Estimated by a model fitted to DFT

C [Fd-3m], Be on C's site next to In on C's site
functional: ML-estimated HSE06 hybrid DFT
binding energy (positive if they attract) (between neutral defects): 6.07 eV

rutile tin dioxide [P4₂/mnm, no. 136], defect pair of indium on the tin site and a vanadium interstitial defect
functional: ML-HSE06 hybrid DFT
binding energy (positive if they attract) (Fermi level at mid-gap): 1.68 eV

hafnium silicate [I4₁/amd, no. 141], defect pair of fluorine on the oxygen site and molybdenum on the hafnium site
functional: ML-predicted HSE06 hybrid DFT
binding energy (positive if they attract) (F_O(+1) + Mo_Hf(-1) → F_O–Mo_Hf(0)): 0.8 eV

cubic aluminum arsenide, defect pair of magnesium on the aluminum site and magnesium on the aluminum site
functional: ML-HSE06 hybrid DFT
binding energy (positive if they attract) (Mg_Al(-1) + Mg_Al(-1) + 2 h⁺ → Mg_Al–Mg_Al(0)): -0.06 eV

A-lanthanum oxide, defect pair of yttrium on the lanthanum site and a fluorine interstitial defect
functional: estimated HSE06 hybrid DFT
binding energy (positive if they attract) (between neutral defects): 0.19 eV

diamond cubic Si [Fd-3m], As on Si's site next to interstitial Li
functional: estimated HSE06 hybrid DFT
binding energy (positive if they attract) (As_Si(+1) + Li_i(+1) → As_Si–Li_i(+2)): -0.47 eV

bixbyite In2O3 [Ia-3], S on O's site next to interstitial N
functional: surrogate HSE06 hybrid DFT
binding energy (positive if they attract) (S_O(0) + N_i(+1) → S_O–N_i(+1)): 0.42 eV

IGZO [P2/m, no. 10], defect pair of silver on the zinc site and niobium on the gallium site, ordered alloy structure
functional: ML-HSE06 hybrid DFT
binding energy (positive if they attract) (between neutral defects): 2.85 eV

monoclinic gallium oxide, defect pair of carbon on the oxygen site and germanium on the gallium site
functional: estimated HSE06 hybrid DFT
binding energy (positive if they attract) (C_O(-2) + Ge_Ga(+1) → C_O–Ge_Ga(-1)): 1.61 eV

HZO [Pc, no. 7], defect pair of lanthanum on the hafnium site and a beryllium interstitial defect, ordered alloy structure
functional: ML-HSE06 hybrid DFT
binding energy (positive if they attract) (La_Hf(-1) + Be_i(+2) → La_Hf–Be_i(+1)): 0.49 eV

zinc blende cadmium telluride, defect pair of gallium on the cadmium site and a vanadium interstitial defect
functional: ML-predicted HSE06 hybrid DFT
binding energy (positive if they attract) (Fermi level at the valence band's top): -0.55 eV

rhombohedral perovskite lanthanum aluminate, defect pair of boron on the aluminum site and lithium on the aluminum site
functional: ML-predicted HSE06 hybrid DFT
binding energy (positive if they attract) (B_Al(0) + Li_Al(0) → B_Al–Li_Al(0)): 0.66 eV

β-silicon carbide, defect pair of a carbon antisite on the silicon site and yttrium on the silicon site
functional: ML-HSE06 hybrid DFT
binding energy (positive if they attract) (between neutral defects): 0.99 eV

monoclinic HfO2 [P21/c], La on Hf's site next to interstitial Cr
functional: ML-predicted HSE06 hybrid DFT
binding energy (positive if they attract) (between neutral defects): 3.61 eV

baddeleyite (zirconia), defect pair of a zirconium vacancy and a manganese interstitial defect
functional: estimated HSE06 hybrid DFT
binding energy (positive if they attract) (v_Zr(-1) + Mn_i(+2) → v_Zr–Mn_i(+1)): 4.53 eV

disilicon dinitride oxide [Cmc2₁, no. 36], defect pair of sodium on the silicon site and phosphorus on the silicon site
functional: estimated HSE06 hybrid DFT
binding energy (positive if they attract) (Na_Si(-3) + P_Si(-1) → Na_Si–P_Si(-4)): -0.54 eV

diamond-cubic germanium [Fd3̄m, no. 227], defect pair of a copper interstitial defect and an oxygen interstitial defect
functional: ML-predicted HSE06 hybrid DFT
binding energy (positive if they attract) (Cu_i(+1) + O_i(0) → Cu_i–O_i(+1)): 0.25 eV

hexagonal gallium nitride, defect pair of oxygen on the nitrogen site and tungsten on the gallium site
functional: ML-predicted HSE06 hybrid DFT
binding energy (positive if they attract) (O_N(+1) + W_Ga(+2) → O_N–W_Ga(+3)): -1.25 eV

α-alumina [R3̄c, no. 167], defect pair of carbon on the aluminum site and a chromium interstitial defect
functional: ML-estimated HSE06 hybrid DFT
binding energy (positive if they attract) (between neutral defects): 3.75 eV

zinc blende indium phosphide, defect pair of aluminum on the indium site and nitrogen on the phosphorus site
functional: ML-predicted HSE06 hybrid DFT
binding energy (positive if they attract) (Al_In(0) + N_P(0) → Al_In–N_P(0)): 0 eV

wurtzite aluminum nitride, defect pair of iron on the aluminum site and silicon on the aluminum site
functional: ML-estimated HSE06 hybrid DFT
binding energy (positive if they attract) (Fe_Al(0) + Si_Al(+1) → Fe_Al–Si_Al(+1)): 0.04 eV

2H-tungsten diselenide, defect pair of sodium on the tungsten site and a potassium interstitial defect
functional: estimated HSE06 hybrid DFT
binding energy (positive if they attract) (between neutral defects): 1.98 eV

tetragonal strontium titanate [I4/mcm, no. 140], defect pair of scandium on the strontium site and silicon on the titanium site
functional: estimated HSE06 hybrid DFT
binding energy (positive if they attract) (Fermi level at mid-gap): -0.07 eV

zinc-blende ZnSe [F-43m], B on Zn's site next to Nb on Zn's site
functional: ML-estimated HSE06 hybrid DFT
binding energy (positive if they attract) (between neutral defects): 0.68 eV